Machine-learning estimates, not calculations

1. monoclinic gallium oxide, C-Lu pair (C_O–Lu_Ga): estimated HSE06 hybrid DFT binding energy E_b for (C_O-Lu_Ga)^+ formed from C_O^+ + Lu_Ga^0 (isolated defects minus complex) 0.08 eV
2. germanium-I, H-Mn pair (H_i–Mn_i): ML-HSE06 hybrid DFT binding energy E_b for Fermi level at the valence band maximum (isolated defects minus complex) 0.74 eV
3. corundum (alumina), C-Cu pair (C_Al–Cu_Al): estimated HSE06 hybrid DFT binding energy E_b for (C_Al-Cu_Al)^2- formed from C_Al^0 + Cu_Al^2- (isolated defects minus complex) 1.01 eV
4. m-hafnium oxide, vacancy-vacancy pair (V_Hf–V_Hf): ML-predicted HSE06 hybrid DFT binding energy E_b for neutral pair from neutral constituents (isolated defects minus complex) 1.13 eV
5. wurtzite gallium nitride, C-O pair (C_N–O_i): estimated HSE06 hybrid DFT binding energy E_b for (C_N-O_i)^+ formed from C_N^0 + O_i^+ (isolated defects minus complex) 1.97 eV
6. rutile GeO2 (P42/mnm), Mg on Ge's site next to Sb on Ge's site: ML-predicted HSE06 hybrid DFT binding energy E_b for (Mg_Ge-Sb_Ge)^+ formed from Mg_Ge^0 + Sb_Ge^+ (isolated defects minus complex) 0.3 eV
7. low quartz (silica), Zr-Be pair (Zr_Si–Be_i): ML-estimated HSE06 hybrid DFT binding energy E_b for neutral pair from neutral constituents (isolated defects minus complex) 0.65 eV
8. C (Fd-3m), Zn on C's site next to interstitial Be: estimated HSE06 hybrid DFT binding energy E_b for (Zn_C-Be_i)^- formed from Zn_C^2- + Be_i^+ (isolated defects minus complex) 3.35 eV
9. wurtzite aluminum nitride, Mo-vacancy pair (Mo_Al–V_Al): ML-HSE06 hybrid DFT binding energy E_b for (Mo_Al-V_Al)^3+ formed from Mo_Al^3+ + V_Al^0 (isolated defects minus complex) 0.53 eV
10. cuprite (cuprous oxide), W-F pair (W_Cu–F_i): ML-predicted HSE06 hybrid DFT binding energy E_b for (W_Cu-F_i)^- formed from W_Cu^0 + F_i^- (isolated defects minus complex) 0.34 eV
11. monoclinic zirconia (No. 14), Nb-Na pair (Nb_Zr–Na_i): ML-HSE06 hybrid DFT binding energy E_b for (Nb_Zr-Na_i)^+ formed from Nb_Zr^0 + Na_i^+ (isolated defects minus complex) 0.18 eV
12. sphalerite (zinc sulfide), Hf-Y pair (Hf_Zn–Y_Zn): ML-predicted HSE06 hybrid DFT binding energy E_b for Fermi level at the valence band maximum (isolated defects minus complex) -0.67 eV
13. sinoite (disilicon dinitride oxide), O-Co pair (O_N–Co_i): estimated HSE06 hybrid DFT binding energy E_b for Fermi level at the conduction band minimum (isolated defects minus complex) 1 eV
14. 4H-SiC (P63mc), Ge on Si's site next to interstitial H: estimated HSE06 hybrid DFT binding energy E_b for neutral pair from neutral constituents (isolated defects minus complex) 0.01 eV
15. HfZrO4 (Pc), Be on Zr's site next to In on Hf's site, an ordered alloy: estimated HSE06 hybrid DFT binding energy E_b for Fermi level at the conduction band minimum (isolated defects minus complex) -0.05 eV
16. zinc-blende indium phosphide (No. 216), Ca-Zn pair (Ca_In–Zn_In): surrogate HSE06 hybrid DFT binding energy E_b for (Ca_In-Zn_In)^- formed from Ca_In^- + Zn_In^- + h⁺ (isolated defects minus complex) 0.03 eV